Estimates for ideal, clean interfaces

- P63/mmc Ti2GaC(0001) on P63/mmc Ru(10-10): estimated r2SCAN+rVV10 interface separation energy 5.85 J m⁻²
- SrV2O6(100) with a Cu(100) overlayer: estimated r2SCAN+rVV10 (remark: this method failed a lab check: work of separation) interface separation energy 0.57 J m⁻²
- NiSb2(010) with an A15 W(100) overlayer: estimated r2SCAN+rVV10 interface separation energy 3.22 J m⁻²
- YN(100) with a Dy(10-10) overlayer: estimated r2SCAN+rVV10 (remark: this method failed a lab check: work of separation) interface separation energy 1.72 J m⁻²
- AlP(110) with a CoPt(001) overlayer: estimated r2SCAN+rVV10 (remark: this method failed a lab check: work of separation) interface separation energy 3.05 J m⁻²
- Te(10-10) with a LaOCl(001) overlayer: estimated r2SCAN+rVV10 interface separation energy 0.21 J m⁻²
- P4/nmm LaOBr(001) on Imma Zn2SnO4(001) [spinel (100)]: estimated r2SCAN+rVV10 interface separation energy 0.33 J m⁻²
- rhombohedral Ga2O3(0001) with a Ge2Sb2Te5(0001) overlayer: estimated r2SCAN+rVV10 interface separation energy 0.41 J m⁻²